At the ML-r2SCAN+U level, Mn2HfF8 (space group #12) shows a logarithmic volume derivative of the magnetic moment of 0.0.